# Approximate values from a learned model for materials that may not exist (not simulated directly)

We ran ML-r2SCAN+rVV10 with HSE06 band edges on the cubic platinum diarsenide (110)/tetragonal copper aluminum ditelluride (110) heterojunction and found that its ΔE_v (PtAs2 relative to CuAlTe2) is 0.2 eV.
We ran ML-r2SCAN+rVV10 with HSE06 band edges on the rhombohedral RbSmS2(0001)/tetragonal barium calcium tungstate (001) heterojunction (remark: 4f levels left out) and found that its ΔE_v (RbSmS2 relative to Ba2CaWO6) is 2.4 eV.